Li₂NH₃Te [C2/m] was studied in ML-DFT (r2SCAN), where its predicted band gap equals 2.82 eV.